Machine-learning estimates, not calculations

1. diamond cubic Si [Fd-3m], nearest-neighbour configuration of the Cl-on-Si substitution and one Mo atom in place of a host Si atom: surrogate HSE06 defect-pair binding energy for Cl_Si(+1) + Mo_Si(+1) → Cl_Si–Mo_Si(+2) 1.35 eV